Estimates for ideal, clean interfaces

Calculations on Fd-3m ZrW2(111) on R-3m PdCoO2(01-12) with ML-predicted r2SCAN+rVV10 yield a separation work of 4 J/m².
Calculations on a tetragonal TiAl(110)/tetragonal WB(112) stack with ML-predicted r2SCAN+rVV10 yield a separation work of 4.1 J/m².
With ML-predicted r2SCAN+rVV10, we obtain for a cubic RbCl(100)/cubic RuGe(100) stack a separation work of 0.8 J/m².
With ML-predicted r2SCAN+rVV10, we obtain for a cubic V$_3$Si(111)/monoclinic LaNbO$_4$(010) stack (remark: this method failed a lab check: work of separation) a separation work of 1.7 J/m².